Crystal; Symmetry; Functional; Remark; Minimum lattice thermal conductivity [W/(m·K)]
Ni2Sc3Y2; C2/m; ML-DFT-r2SCAN; probably metallic, and in good metals electrons carry most of the heat; 0.653
Ca3Ag7Mg2; P2/m; ML-DFT-r2SCAN; probably metallic, and in good metals electrons carry most of the heat; 0.529
MgSb2Zn3Ga2; P3m1; ML-DFT-r2SCAN; probably metallic, and in good metals electrons carry most of the heat; 0.573
La8Sb5S; Pm; ML-r2SCAN+rVV10; probably metallic, and in good metals electrons carry most of the heat; 0.460
AuAgCa2; Amm2; ML-DFT-r2SCAN; probably metallic, and in good metals electrons carry most of the heat; 0.430
Ga9Zn3SrBa2; C2/m; ML-DFT-r2SCAN; probably metallic, and in good metals electrons carry most of the heat; 0.616
Au7Cu10GaLa3; P2/m; ML-DFT-r2SCAN; probably metallic, and in good metals electrons carry most of the heat; 0.607
Ba10Sb4O3; I4/mmm; ML-r2SCAN+rVV10; probably metallic, and in good metals electrons carry most of the heat; 0.402
W7MoNi12Ga9Al3; Pnnm; ML-DFT-r2SCAN; probably metallic, and in good metals electrons carry most of the heat; 1.15
Al3CuPdZrY3; P-6; ML-DFT-r2SCAN; probably metallic, and in good metals electrons carry most of the heat; 0.800
Ga4AuPdSc2; Amm2; ML-DFT-r2SCAN; probably metallic, and in good metals electrons carry most of the heat; 0.86
W8Al2Ta; C2/m; ML-DFT-r2SCAN; probably metallic, and in good metals electrons carry most of the heat; 0.91
Mn3NaTe3; Fm-3m; ML-DFT-r2SCAN; -; 0.402
PtMg2Sc; F-43m; ML-DFT-r2SCAN; probably metallic, and in good metals electrons carry most of the heat; 0.751
Fe5Cr2Li3Na2O12; P-1; ML-DFT-r2SCAN; -; 1.94
BaAlO4B; Pccn; ML-DFT-r2SCAN; -; 0.92
Mg3CuPt2In3; P-62m; ML-DFT-r2SCAN; probably metallic, and in good metals electrons carry most of the heat; 0.649
La2RuZn2; C2/m; ML-DFT-r2SCAN; probably metallic, and in good metals electrons carry most of the heat; 0.412
ScFe4Ni11Ge2Rh2; Cmcm; ML-DFT-r2SCAN; probably metallic, and in good metals electrons carry most of the heat; 1.27
WNiO4; P21/c; ML-r2SCAN+U; -; 1.55
CdAg2SiTe2Se2; C2; ML-r2SCAN+rVV10; -; 0.390
In5Pd2Zr4; P2/m; ML-DFT-r2SCAN; probably metallic, and in good metals electrons carry most of the heat; 0.693
Ca6Sn2NS; Fm-3m; ML-r2SCAN+rVV10; probably metallic, and in good metals electrons carry most of the heat; 0.724
Co5Cu3; R-3m; ML-DFT-r2SCAN; probably metallic, and in good metals electrons carry most of the heat; 1.31
InFe3Y2; R-3m; ML-DFT-r2SCAN; probably metallic, and in good metals electrons carry most of the heat; 0.793
MgY2SiO6; P21/c; ML-DFT-r2SCAN; -; 2.00
GdCuIn; P-62m; ML-DFT-r2SCAN; probably metallic, and in good metals electrons carry most of the heat; 0.596
Pd4CoGa4In7; P2/c; ML-DFT-r2SCAN; probably metallic, and in good metals electrons carry most of the heat; 0.583
RbC4O2N2H3S; C2/m; ML-DFT-r2SCAN; -; 0.709
Pd4LaSi; P-6m2; ML-DFT-r2SCAN; probably metallic, and in good metals electrons carry most of the heat; 0.754
Bi2In6Rh; P41212; ML-r2SCAN+rVV10; probably metallic, and in good metals electrons carry most of the heat; 0.358
Y8C4SeS3; R-3m; ML-r2SCAN+rVV10; probably metallic, and in good metals electrons carry most of the heat; 1.12